{"compound": "CuS on GaN(0001)", "method": "ML-r²SCAN with HSE06 band edges", "remark": "this method failed a lab check", "electron barrier height [eV]": 0.62}
{"compound": "PdTaBO6", "space_group": "P21/c, monoclinic", "method": "ML-r2SCAN meta-GGA", "remark": "without LO-TO splitting", "maximum zone-center phonon frequency (no LO-TO splitting) [cm⁻¹]": 1093}
{"compound": "Hf3Te", "space_group": "P21, monoclinic", "method": "ML-r2SCAN meta-GGA", "shear modulus G [GPa]": 46.3}
{"compound": "amorphous Ge22S36Te33Se9", "method": "ML-r²SCAN+rVV10", "remark": "a learned potential made the glass", "formation energy per atom (E_form) [eV per atom]": -0.12}
{"compound": "LaPbSbO6", "space_group": "P312", "method": "ML-r2SCAN meta-GGA", "static εr": 15.3}
{"compound": "Ti16O15", "space_group": "R-3m, rhombohedral", "method": "ML-HSE06 hybrid DFT", "predicted electronic band gap [eV]": 0.00}
{"compound": "La2ZnTiO6", "space_group": "R-3", "method": "ML-HSE06 hybrid DFT", "predicted electronic band gap [eV]": 4.78}
{"compound": "YBiAl2O6", "space_group": "Pmc21, orthorhombic", "system": "(121) facet, from the bulk band edges", "method": "ML-HSE06 hybrid DFT", "valence band maximum below the vacuum level [eV]": 7.13}
{"compound": "dimolybdenum carbide (111) contact to beryllium oxide (10-10)", "method": "ML-r²SCAN+rVV10 with HSE06 band edges", "remark": "this method failed a lab check", "electron barrier height [eV]": 4.81}
{"compound": "tin monoxide (001)/argon (110) heterostructure", "method": "ML-r²SCAN+rVV10 with HSE06 band edges", "Ev(SnO) - Ev(Ar) [eV]": 6.45}
{"compound": "Zr3NiSi3", "space_group": "C2/m, monoclinic", "system": "(201) facet", "method": "ML-r²SCAN+rVV10", "surface formation energy [J/m²]": 2.28}
{"compound": "Cd4TeSeS2", "space_group": "I-42m", "system": "interstitial S", "method": "ML-HSE06 hybrid DFT", "remark": "further charges may be stable", "(+1/0) defect level above the top of the valence band [eV]": 0.30}
{"compound": "Cr2BeB5", "space_group": "Cmmm", "method": "ML-r2SCAN meta-GGA", "predicted electronic band gap [eV]": 0.00}
{"compound": "Lu3Pb gate on a-Al2O3", "method": "ML-r2SCAN meta-GGA", "remark": "a learned potential made the glass; this method failed a lab check", "metal gate effective work function [eV]": 3.38}
{"compound": "amorphous Sb14Si11As9Te60Se6", "method": "an ML model of a learned potential", "mass density [g/cm3]": 5.20}
{"compound": "K3Ba3Tc2Bi3As8", "space_group": "F-43m, cubic", "system": "(110) facet, from the bulk band edges", "method": "ML-r2SCAN meta-GGA", "valence band maximum below the vacuum level [eV]": 3.40}
{"compound": "ZrTi7Ta8La8O48", "space_group": "P1, triclinic", "system": "(110) facet", "method": "ML-r2SCAN meta-GGA", "surface formation energy [J/m²]": 1.23}
{"compound": "K2NaSb", "space_group": "Cmcm", "system": "(130) surface", "method": "ML-r²SCAN+rVV10", "valence band maximum below the vacuum level [eV]": 2.44}
{"compound": "Pm-3m TlBr(110) on Fm-3m Xe(110), fit 3", "method": "ML-r²SCAN+rVV10", "remark": "this method failed a lab check", "W_sep [J/m²]": 0.17}
{"compound": "Ba2Sr4Al3Ag11Rh3", "space_group": "P-4, tetragonal", "method": "ML-r2SCAN meta-GGA", "shear modulus G [GPa]": 21.4}
{"compound": "PaO2F", "space_group": "Ima2, orthorhombic", "method": "ML-r2SCAN meta-GGA", "static εr": 19.7}
{"compound": "ScCu2Ga on a zinc sulfide (110) substrate", "method": "ML-r²SCAN with HSE06 band edges", "remark": "this method failed a lab check", "electron barrier height [eV]": 1.02}
{"compound": "HfMnBi5O12", "space_group": "P1", "method": "ML-r²SCAN+U", "CBM effective mass [mₑ]": 3.4}
{"compound": "Ga0.61Zn0.2Sn0.19O1.5 glass", "method": "ML-r2SCAN meta-GGA", "remark": "a learned potential made the glass", "DC dielectric constant": 12.6}